Within ML-r²SCAN, Ru at infinite dilution in hexagonal Re (rhenium) (P6_3/mmc) is found to have a heat of solution from its element of -0.37 eV.